Machine-learning estimates for possibly hypothetical materials.

## SbRu5 (space group Cm)
ML-r²SCAN results
shear elastic modulus: 121 GPa

## Al (111) (Fm-3m) on a Sr3P4 (010) (Fdd2) substrate
ML-r²SCAN+rVV10 with HSE06 band edges results
remark: this method failed a lab check
Schottky barrier to the conduction band: 0.59 eV

## amorphous 60.1SiO2–27.3K2O–7.7P2O5–4.9Na2O (mol%)
ML-r²SCAN+rVV10 results
remark: a learned potential made the glass
gravimetric density: 2.38 g/cm^3

## H34C26IN5O11 (011) surface (space group P-1), from the bulk band edges
ML-r²SCAN+U results
ionization potential: 5.80 eV

## amorphous Sb88Ta12 oxide
ML-r²SCAN results
remark: a learned potential made the glass
form. energy: -1.87 eV atom⁻¹

## sodium hexafluoroindate (Na3InF6) (space group R3)
ML-r²SCAN+rVV10 results
conduction-band effective mass: 0.62 m0

## CaV3O4 (space group Pm-3n)
ML-r²SCAN+U results
predicted E_g: 1.25 eV

## amorphous Ag35Se42Te23
ML-r²SCAN+rVV10 results
remark: a learned potential made the glass
gravimetric density: 6.64 g/cm^3